- NiSn$_{13}$Te$_{17}$PtPb$_3$ (R3m): ML-r2SCAN+rVV10 elastic shear modulus 20.7 GPa
- Na$_5$InI$_6$ (C2/m): ML-r2SCAN+rVV10 effective mass of a hole (m*$_h$) 1.86 m₀
- NiAl (110)/MgO (001) stack: ML-r2SCAN+rVV10 with HSE06 band edges barrier height Φ$_{Bn}$ 3.59 eV
- ScTa$_2$B$_4$ (Immm), (100) surface: ML-DFT-r2SCAN surface formation energy 3.36 J/m²
- Fddd TiGe$_2$ (010)/Fm$\bar{3}$m Li$_2$Se (111) stack: ML-r2SCAN+rVV10 (remark: this method failed a lab check) W$_{sep}$ 0.40 J/m²
- Sc5Si3 on ZnS(001): ML-DFT-r2SCAN interface energy per unit area -0.89 J/m²
- CaCu4Nb2 (P21/c), (011) surface: ML-DFT-r2SCAN workfunction 3.29 eV
- R$\bar{3}$m MgB$_9$N (0001)/I$\bar{4}$2m Zr$_3$GeO$_8$ (001) heterojunction: ML-r2SCAN+rVV10 with HSE06 band edges valence band offset E$_v$(MgB$_9$N) − E$_v$(Zr$_3$GeO$_8$) 3.20 eV
- Se$_{41}$Te$_{38}$Ge$_{21}$ glass: ML-r2SCAN+D3 (remark: a learned potential made the glass) formation energy per atom (ΔE$_f$) -0.05 eV per atom
- Zn$_6$Mn$_2$As$_2$Te$_5$ (P$\bar{1}$): ML-r2SCAN+rVV10 formation energy from the elements -0.43 eV per atom
- Fm$\bar{3}$m Ir (111)/Fm$\bar{3}$m YN (100) contact: ML-r2SCAN+rVV10 with HSE06 band edges (remark: this method failed a lab check) barrier height Φ$_{Bn}$ 0.16 eV
- AgAuSn$_2$ (P2$_1$/m): ML-DFT-r2SCAN intraband plasma frequency 6.36 eV